# Estimates from a network trained on simulations for materials that may not exist

Q: What does ML-r2SCAN+rVV10 give for non-crystalline 65TeO<sub>2</sub>-26HfO<sub>2</sub>-9TiO<sub>2</sub> (mol%) (remark: a learned potential made the glass)?
A: The formation energy is -1.96 eV/atom.

Task: estimate the ML-r2SCAN+rVV10 result for non-crystalline Pb<sub>36</sub>In<sub>11</sub>Te<sub>53</sub> (remark: a learned potential made the glass).
Answer: formation energy -0.27 eV/atom